ML estimates for known or invented materials:

Compound; Space group; Functional; Hydrostatic bulk modulus [GPa]
Cu2PS5; P1; ML-r2SCAN+rVV10; 31
Rh3Ga12Ta6Tm; Cmmm, no. 65; ML-r²SCAN; 162
Ni14CoMn; Amm2, no. 38; ML-r²SCAN; 211
In6Mg6Ca; Immm, no. 71; ML-r²SCAN; 45
ScSi2Al; I4, no. 79; ML-r²SCAN; 96
Mn5W4Ti; Cmmm, no. 65; ML-r²SCAN; 217
IrLa6O12; R-3, no. 148; ML-r²SCAN; 128
Sc4C2As; Cmcm; ML-r²SCAN; 119